Estimates for ideal, clean interfaces

ML-estimated r²SCAN+rVV10 predicts that YB$_2$ (10-11) [P6/mmm] on top of TiO$_2$ (110) [P4$_2$/mnm] (remark: this method failed a lab check: work of separation) has a work of separation of 2.3 J/m².

ML-estimated r²SCAN+rVV10 predicts that Fm-3m PbS(100) on Fd-3m ZnRh2O4(100) has a work of separation of 1.4 J/m².

ML-estimated r²SCAN+rVV10 predicts that InAs (110) [F-43m] on top of Ba$_2$ZnN$_2$ (001) [I4/mmm] has a work of separation of 0.7 J/m².

ML-estimated r²SCAN+rVV10 predicts that Fm-3m Ca(110) on Fm-3m HfC(100) has a work of separation of 1.3 J/m².